Estimates for ideal, clean interfaces

formula & functional & remark & work of separation W_sep [J m⁻²] \\
\hline
gallium(III) selenide (010) with a magnesium silicide (111) overlayer & ML-r2SCAN+rVV10 & - & 0.86 \\
platinum(II) sulfide (100) with an α-W(110) overlayer & ML-r2SCAN+rVV10 & this method failed a lab check: work of separation & 2.93 \\
Y2BiO2(103) with a cadmium(10-10) overlayer & ML-r2SCAN+rVV10 & - & 0.83 \\
zinc aluminate (100) with a CdZnTe2(100) [zincblende (110)] overlayer & ML-r2SCAN+rVV10 & - & 0.91 \\
Fm-3m Al(111) on Pnma Ca2SiO4(010) & ML-r2SCAN+rVV10 & this method failed a lab check: work of separation & 1.03 \\
Pnma Cr3C2(100) on Pm-3m NdCd(110) & ML-r2SCAN+rVV10 & - & 3.29 \\
scandium(0001) in contact with C49-structured hafnium disilicide (111) & ML-r2SCAN+rVV10 & this method has passed no lab check, and failed one on pairs that react & 3.57 \\
yttrium fluorosulfide (0001) with a Ta2AlC(0001) overlayer & ML-r2SCAN+rVV10 & this method failed a lab check: work of separation & 1.3 \\